These calculated values have been blurred a little, so none is exact

formula  symmetry  system  method  transition level above valence band (+2/+1) [eV]
monoclinic HfO2  P21/c  Al on Hf's site next to a vacancy of O  approximate HSE06  0.31